TeOsPdBr6Cl6 [P-1] was studied in ML-r2SCAN+rVV10, where its effective mass of electrons along the crystallographic c axis equals 5.8 m₀.

Within ML-r2SCAN, cubic WCrFeMn [F4̄3m] is found to have an imaginary part of the interband dielectric function at 0.5 eV of 47.

tetragonal Li₂BeGeSe₄ [I4̄] was studied in ML-r2SCAN, where its hole mass parallel to the c-axis equals 0.58 m₀.

Within ML-r2SCAN, triclinic La₂Pd₄Na₃Ge [P1] is found to have a Fermi-level DOS including spin-orbit effects of 0.435 per eV per atom.

Within ML-r2SCAN, hexagonal ReRuAl [P6̄2m] is found to have an RMS Fermi velocity of 3.79 ×10⁵ m/s.

Within ML-r2SCAN+rVV10, hexagonal Ag₃Ca₃AlSb₄ [P6₃mc] is found to have a hole mass parallel to the c-axis of 0.243 m₀.

cubic Ag₃SbO₄ [P4̄3m] was studied in ML-r2SCAN, where its DOS at EF equals 0.0577 per eV per atom.

Within ML-r2SCAN, tetragonal YIr₄In₂Ge₄ [I4̄2m] is found to have a bulk/shear modulus ratio of 2.02.

Within ML-r2SCAN, orthorhombic AgYGeS₄ [Imma] is found to have an average phonon frequency ⟨ω⟩ of 191 cm⁻¹.

monoclinic CdGa₂SiN₄ [Pc] was studied in ML-HSE06, where its predicted minimum direct band gap equals 3.36 eV.

YRhP3 [I4mm] was studied in ML-r2SCAN, where its imaginary part of the interband dielectric function at 1 eV equals 18.3.

cubic Na₁₄Ba₁₄CaN₆ [Fm3̄m] was studied in ML-LDA, where its average volume per atom equals 37.2 Å³ per atom.

Within ML-r2SCAN+rVV10, the V(Se)⁰ defect in triclinic TeSe [P1] (selenium chemical potential at its upper limit) is found to have a change in net magnetic moment of 0.00 μ_B.

Within ML-r2SCAN and r2SCAN+rVV10, RbTlS2 [Fmmm] is found to have a Δn of 0.347.

rhombohedral Ba₂CuO₂F [R3̄m] was studied in ML-r2SCAN, where its vibrational free energy at 200 K equals 11.8 meV atom⁻¹.

Within ML-r2SCAN, tetragonal Mn₂Pt₃Zn [P4/mmm] is found to have a R at the reflectance dip of 55.5 %.

Within ML-r2SCAN, cubic Co₂PtSi [Pm3̄m] is found to have an imaginary part of the interband dielectric function at 0.75 eV of 26.3.

hexagonal BaCrCo₂O₆ [P6₃/mmc] (at a temperature of 300 K) was studied in ML-r2SCAN+U, where its lattice thermal conductivity (kL) equals 12.5 W/mK.

Within ML-r2SCAN shifted to the HSE06 gap, cubic Ca₂GeO₄ (calcium orthogermanate) [Fd3̄m] is found to have a refractive index n (λ = 589 nm) of 1.84.

hexagonal BaCd₁₃ [P6̄] was studied in ML-r2SCAN, where its E_coh equals 1.67 eV per atom.

Within ML-r2SCAN+rVV10, Ca5In9GaGeBi7 [Pmmn] is found to have an imaginary part of the interband dielectric function at 3 eV of 14.2.

Within ML-r2SCAN, tetragonal Cu₇Ag [I4/mmm] is found to have an optical absorption per unit volume of a small spherical particle in water between 700 and 1350 nm of 1.22 μm²/μm³.

Within ML-r2SCAN, Ta5V4Mo [P4/mmm] is found to have a hyperbolic spectral bandwidth Δ(ħω) of 0.000 eV.

tetragonal Sr₄CaTe₅ [I4/mmm] was studied in ML-r2SCAN+rVV10 shifted to the HSE06 gap, where its refractive index in the long-wavelength limit equals 2.35.

Within ML-r2SCAN, monoclinic Mn₃Sb₂Te₂ [C2/m] is found to have a lowest of the three principal unscreened plasma energies of 2.05 eV.

trigonal Ba₆Re₂As [P3̄1m] was studied in ML-r2SCAN, where its imaginary part of the interband dielectric function at 1.25 eV equals 10.2.

orthorhombic La₂Rh₄Ir₃ [Cmce] was studied in ML-r2SCAN, where its imaginary part of the interband dielectric function at 3 eV equals 17.5.

SrS₂(112) (I4/mcm) on a BaZrO₃(100) (Pm3̄m) substrate was studied in ML-r2SCAN+rVV10, where its shortest distance across the interface equals 2.53 angstrom.

Within ML-r2SCAN+rVV10, C8H8O14Sc2Sn4 [P21/c] is found to have an average sound velocity of 2.36 km s⁻¹.

rhombohedral K₃NaMnCl₆ [R3̄c] was studied in ML-r2SCAN+U+rVV10 shifted to the HSE06 gap, where its real part of the refractive index for E ∥ c at 589 nm equals 1.65.

Within ML-r2SCAN+rVV10, CaLi2SnSeS3 [C2/m] is found to have a splitting between the lowest and second-lowest conduction bands of 1.59 eV.

Hf2MgV3InO12 [P-1] was studied in ML-r2SCAN+U, where its energy offset ΔE to the next same-spin valence band equals 0.013 eV.